A fitted model's guesses for materials that may not exist

* amorphous Ge23Si25S31Te21: an ML model of a learned potential density (d) 3.2 g/cm^3
* amorphous Si81La14Zr5 oxide: an ML model of a learned potential density (d) 2.9 g/cm^3
* glassy As58Al11Ge31: an ML model of a learned potential density (d) 4.6 g/cm^3
* amorphous Mg69Si31 oxide: an ML model of a learned potential density (d) 2.8 g/cm^3